Learned estimates of DFT results for possibly hypothetical materials (not simulated directly).

Formula  Space group  Case  Theory  Remark  Result
silica  Pca21  H_i, in the growth limit that most favours this defect  ML-r2SCAN with HSE06 band edges  further charges may be stable  formation energy with Fermi level in mid gap 1.83 eV
Ba4MgSi2N6  Fddd  O_N, in the growth limit that most favours this defect  ML-r2SCAN with HSE06 band edges  further charges may be stable  formation energy with Fermi level in mid gap 0.09 eV
Bi3NbO7  C2221  H_i  an ML model of the study of a defect (r2SCAN, against HSE06's band edges, with one trapped carrier's self-interaction removed)  further charges may be stable  defect's formation energy in mid-gap, under the growth that favours it 0.29 eV
Cd4Te2SeS  I-42m  Li_i  an ML model of the study of a defect (r2SCAN+rVV10, against HSE06's band edges)  further charges may be stable  defect's formation energy in mid-gap, under the growth that favours it -0.04 eV
ZnAl2GeAs4  I-4  H_i  an ML model of the study of a defect (r2SCAN+rVV10, against HSE06's band edges)  further charges may be stable  defect's formation energy in mid-gap, under the growth that favours it 1.92 eV
Ba3TiS5  I4/mcm  C_S, in the growth limit that most favours this defect  ML-r2SCAN+rVV10 with HSE06 band edges  further charges may be stable  formation energy with Fermi level in mid gap 3.94 eV
boron monosulfide  R-3m  Ga_S, in the growth limit that most favours this defect  ML-r2SCAN+rVV10 with HSE06 band edges  further charges may be stable  formation energy with Fermi level in mid gap 2.92 eV
Na6ZnS4  P63mc  Na vacancy, in the growth that favours it most  ML-r2SCAN+rVV10 with HSE06 band edges  further charges may be stable  formation energy with Fermi level in mid gap 0.36 eV
silicon arsenide  C2/m  Ge_As, in the growth limit that most favours this defect  ML-r2SCAN+rVV10 with HSE06 band edges  further charges may be stable  formation energy with Fermi level in mid gap 0.62 eV
In2AsP  I-42d  O on As's site, in the growth that favours it most  ML-r2SCAN+rVV10 with HSE06 band edges  further charges may be stable  formation energy with Fermi level in mid gap 1.45 eV
GaAlP2  P-4m2  Mg_Ga, in the growth limit that most favours this defect  ML-r2SCAN with HSE06 band edges  further charges may be stable  formation energy with Fermi level in mid gap 0.52 eV
InAlP2  I-42d  V_P, in the growth limit that most favours this defect  ML-r2SCAN with HSE06 band edges  further charges may be stable  formation energy with Fermi level in mid gap 2.57 eV
Sc2S3  P-1  Mg on Sc's site, in the growth that favours it most  ML-r2SCAN with HSE06 band edges  further charges may be stable  formation energy with Fermi level in mid gap 0.33 eV
Cs6MgHg4Ge3Se14  I-4m2  V_Hg, in the growth limit that most favours this defect  ML-r2SCAN+rVV10 with HSE06 band edges  further charges may be stable  formation energy with Fermi level in mid gap 0.90 eV
Sr4GeTe2  I-42d  Ge_i, in the growth limit that most favours this defect  ML-r2SCAN with HSE06 band edges  further charges may be stable  formation energy with Fermi level in mid gap 1.69 eV
MgZn7O8  Cm  interstitial H  an ML model of the study of a defect (r2SCAN, against HSE06's band edges)  further charges may be stable  defect's formation energy in mid-gap, under the growth that favours it 0.56 eV
cation-ordered wurtzite Zn3WN4  -  P_W  an ML model of the study of a defect (r2SCAN, against HSE06's band edges, with one trapped carrier's self-interaction removed)  further charges may be stable  defect's formation energy in mid-gap, under the growth that favours it 1.00 eV
Ag2Be2SnS5  P21  H_i  an ML model of the study of a defect (r2SCAN+rVV10, against HSE06's band edges)  further charges may be stable  defect's formation energy in mid-gap, under the growth that favours it 1.40 eV
silicon disulfide  P21/c  P_Si, in the growth limit that most favours this defect  ML-r2SCAN+rVV10 with HSE06 band edges  further charges may be stable  formation energy with Fermi level in mid gap 0.69 eV
barium bismuth tantalate  I4/mmm  Ta_i, in the growth limit that most favours this defect  ML-r2SCAN with HSE06 band edges  further charges may be stable  formation energy with Fermi level in mid gap 0.81 eV
Ag2LiAsSe4  I-4  V_Ag, in the growth limit that most favours this defect  ML-r2SCAN+rVV10 with HSE06 band edges  further charges may be stable  formation energy with Fermi level in mid gap 0.27 eV
MgCrF4  C2/c  Au_Cr, in the growth limit that most favours this defect  ML-r2SCAN with HSE06 band edges  further charges may be stable  formation energy with Fermi level in mid gap 1.73 eV
La3CuSiO7  P63  Si_Cu, in the growth limit that most favours this defect  ML-r2SCAN with HSE06 band edges  further charges may be stable  formation energy with Fermi level in mid gap 3.68 eV
Rh3O3N  R-3m  Pu on Rh's site, in the growth that favours it most  ML-r2SCAN with HSE06 band edges  further charges may be stable  formation energy with Fermi level in mid gap 1.89 eV